Machine-learning estimates, not calculations

Q: What does ML-r2SCAN+rVV10 give for Fm-3m BaS(100) on P-3m1 ZrS2(0001)?
A: The work of separation is 0.42 J/m².